Compound	Space group	System	Theory	Remark	Result
tetragonal Bi2O2Te	I4/mmm, No. 139	Te-site Sb	an ML model of the study of a defect (r²SCAN, against HSE06's band edges)	further charges may be stable	defect's formation energy in mid-gap, under the growth that favours it 1.6 eV
monoclinic Zr4Ti2Ge3C3	C2/c, No. 15	-	ML-DFT-r2SCAN	-	plasma frequency 3.6 eV
monoclinic C32H32N2O3	C2, No. 5	-	ML-r²SCAN+rVV10	-	hole mass 14 m_e
hexagonal WSe2(0001) grown on rhombohedral Pt3Te4(0001)	-	-	ML-r²SCAN+rVV10	this method failed a lab check	work of separation 0.4 J/m²
triclinic Ti4Al4Zn3SnO24 (001)	P-1, No. 2	from the bulk band edges	ML-DFT-HSE06	-	ionization energy 7.7 eV
monoclinic Pt5Se4(001) grown on cubic VH2(111)	-	-	ML-r²SCAN+rVV10	this method failed a lab check	work of separation 1.3 J/m²
orthorhombic Y7Pd2Se2 (yttrium palladium selenide)	Imm2, No. 44	-	ML-DFT-r2SCAN	-	plasma frequency 1.9 eV
Sr3LaMn2O8	Amm2	O migration by the vacancy mechanism, path: the easiest	ML-r²SCAN+U on a learned potential's paths	-	migration barrier 0.9 eV
amorphous Ta0.68Bi0.32O2.18	-	-	ML-DFT-r2SCAN	a learned potential made the glass	static dielectric constant 23
orthorhombic Zr3TiV4P4 (zirconium titanium vanadium phosphide)	Pnma, No. 62	(112) facet	ML-DFT-r2SCAN	-	work function 3.8 eV
triclinic LaSn2Te5PbAu	P-1, No. 2	temp. 300 K	ML-r²SCAN+rVV10	-	isotopically pure lattice thermal conductivity 0.4 W/(m K)
Ta3Mn on a-HfO2	-	-	ML-DFT-r2SCAN	a learned potential made the glass; this method failed a lab check	effective work function 3.8 eV
tetragonal Cu4Au5Al intermetallic	P4/mmm, No. 123	(114) facet	ML-DFT-r2SCAN	-	surface energy 1.1 J/m2
interface of ZnTe0.3125Se0.6875 with Al0.6875In0.3125As on Zn0.5Mg0.5Se(110)	-	-	ML-HSE06 + spin-orbit coupling	this method failed a lab check	hole barrier from the first layer into the second -0.2 eV
tetragonal La5PdSe4 (lanthanum palladium selenide)	I4/m, No. 87	(120) facet	ML-DFT-r2SCAN	-	work function 2.6 eV
In0.5625Al0.1875Ga0.25As/CdSe on InP(001)	-	-	ML-HSE06 + spin-orbit coupling	this method failed a lab check	hole barrier from the first layer into the second 0.6 eV
hexagonal OTa3	P63/mmc, No. 194	-	ML-DFT-r2SCAN	-	plasma frequency 4.3 eV
amorphous silicon calcium oxynitride (Ca/(Si+Ca) = 0.14, N/(N+O) = 0.83)	-	-	ML-r²SCAN with HSE06's shift	a learned potential made the glass; this method failed a lab check	predicted Tauc gap 4.6 eV
ZrAl3/GaSb(001) stack	-	-	ML-DFT-r2SCAN	-	interface energy 1.0 J/m²
hexagonal NaCuSc2O4 (sodium copper scandium oxide)	P-6m2, No. 187	(11-20) facet, from the bulk band edges	ML-DFT-HSE06	-	ionization energy 4.5 eV
amorphous Ge32Se45S23	-	-	ML-DFT-r2SCAN	a learned potential made the glass	static dielectric constant 7.2
monolayer WSi2N4 on NiAl(110)	-	-	ML-r²SCAN+rVV10 with HSE06 band edges	this method failed a lab check	electron barrier 1.6 eV
cubic Rh2ZnSi (rhodium zinc silicide)	Fm-3m, No. 225	(110) facet	an ML model of the study of adsorption in HSE06 (starting from r²SCAN's structures)	-	adsorption energy of H by HSE06 -0.5 eV
monoclinic Al6S7 (aluminum sulfide)	P21/m, No. 11	temp. 300 K	ML-DFT-r2SCAN	-	isotopically pure lattice thermal conductivity 2.0 W/(m K)